crystal; space group; method; worst-axis ρ_0λ [×10⁻¹⁶ Ω m²]
GdPtAl; Pnma; ML-r²SCAN; 30.0
Au2CoLa2; P4/mbm; ML-r²SCAN; 25.5
Ag2Ge2Sr; I4/mmm; ML-r²SCAN; 18.1
PdNi2Al8; Immm; ML-r²SCAN; 22.1
Mg3YZn4; P4/mmm; ML-r²SCAN; 15.0
CoPd4Mg; P4/mmm; ML-r²SCAN; 17.2
LaNiY2; Pnma; ML-r²SCAN; 43.5
Al3CoLa2Sn4; P-4m2; ML-r²SCAN; 84
Bi3Br4Ir6O22P; Cmcm; ML-r²SCAN+rVV10; 305
AgF11Ir2; I4/mcm; ML-r²SCAN; 195
Ga6Sc2Ti; P6/mmm; ML-r²SCAN; 26.1
Ge4IrLa2Pd; Amm2; ML-r²SCAN; 47.5
Ac2BiIn2PSbSe; P21/m; ML-r²SCAN; 191
Li13Mo14N36Sn6Th3; Cmcm; ML-r²SCAN; 335
GdPPd; P63/mmc; ML-r²SCAN; 50.1
Mg2Co3Sb; R-3m; ML-r²SCAN; 27.9